Machine-learning estimates, not calculations

estimated HSE06 gives the +1 state of Br in interstitial configuration in GaSb (zinc-blende) a migration barrier of 1.14 eV.
surrogate r2SCAN gives Lu migration by the vacancy mechanism in TiO2 (P42/mnm) (rutile, on Ti's site, paired with a vacancy of Ti, charge -5) a kinetic barrier to long-range diffusion of 2.2 eV.
estimated HSE06 gives Nb in interstitial configuration in charge state +2 in SiC (4H) a long-range migration barrier of 2.76 eV.
estimated r2SCAN predicts that interstitial Te carrying total charge 0 in monoclinic ZrO2 has a hopping barrier for long-range diffusion of 1.84 eV.
ML-predicted r2SCAN predicts that Ag_i with charge +2 in La2O3 (hexagonal) has an activation energy for migration of 1.05 eV.
ML-estimated r2SCAN gives the -1 state of mobile interstitial Br in cubic BN a migration energy of 2.32 eV.
ML-estimated r2SCAN predicts that Mn_Ga–V_Ga pair in the -2 charge state in GaAs (zinc-blende) has a migration enthalpy of 2.09 eV.
ML-estimated HSE06 predicts that interstitially diffusing Cr, q = 0 in fluorite CaF2 has a migration enthalpy of 0.91 eV.